Machine-learning estimates, not calculations

[ML-estimated DFT-HSE06] alpha-Al2O3 (R-3c), Be on Al's site next to W on Al's site: Eb (isolated defects minus complex) for Be_Al′ + W_Al^{•••} → (Be_Al-W_Al)^{••} = 1.71 eV